These calculated values have been blurred a little, so none is exact

approximate HSE06 hybrid DFT run on β-Si3N4 (P63/m, No. 176), interstitial hydrogen complexed with phosphorus on the silicon site finished: (-2/0) defect level above the top of the valence band = 4.11 eV
approximate r2SCAN meta-GGA run on ordered zinc-blende InGaAs2 (P-4m2, No. 115), Ta_i migration, 2+ charge state, unpaired electrons: 1 (remark: The search reached its limit of time before it had tried every likely hop, so a lower path is likelier than usual) finished: migration barrier in the (0 0 1) plane = 0.88 eV
approximate r2SCAN meta-GGA run on Nb (Im-3m), Ag migration by the vacancy mechanism, bcc, on Nb's site, paired with a vacancy of Nb finished: three-dimensional migration energy = 0.6 eV
approximate HSE06 hybrid DFT run on baddeleyite-type HfO2, scandium on the hafnium site complexed with indium on the hafnium site finished: pair binding energy for (In_Hf–Sc_Hf)^{-1} from In_Hf^{0} + Sc_Hf^{-1} (isolated defects minus complex) = -0.3 eV
approximate HSE06 hybrid DFT run on hafnon (HfSiO4), fluorine on the oxygen site complexed with aluminum on the silicon site finished: pair binding energy for neutral defects (isolated defects minus complex) = 6.45 eV
approximate HSE06 hybrid DFT run on β-Ga2O3, iron on the gallium site complexed with carbon on the oxygen site finished: pair binding energy for (C_O–Fe_Ga)^{+3} from C_O^{+3} + Fe_Ga^{0} (isolated defects minus complex) = 0.69 eV
approximate HSE06 hybrid DFT run on 4H-SiC, scandium on the silicon site complexed with boron on the carbon site (remark: B_C–Sc_Si can rearrange into a lower defect) finished: (-1/0) defect level below the bottom of the conduction band = 1.9 eV
approximate HSE06 hybrid DFT run on diamond cubic Si, tin–vacancy pair finished: (-1/0) defect level above the top of the valence band = 0.51 eV